Estimates for ideal, clean interfaces

Task: estimate the ML-predicted r2SCAN+rVV10 result for Pm-3m ScRh3(100) on Pnma CaZrO3(010) (remark: this method failed a lab check: work of separation).
Answer: interfacial work of separation 2.26 J/m²

Q: What does ML-predicted r2SCAN+rVV10 give for Ir(111) [Fm-3m] deposited on ThIr5(0001) [P6/mmm]?
A: The interfacial work of separation is 5.48 J/m².

Task: estimate the ML-predicted r2SCAN+rVV10 result for Nb3Sn(100) [Pm-3n] deposited on Fe(110) [Im-3m].
Answer: interfacial work of separation 3.84 J/m²

Task: estimate the ML-predicted r2SCAN+rVV10 result for Al(110) [Fm-3m] deposited on PrHg(110) [Pm-3m].
Answer: interfacial work of separation 2.03 J/m²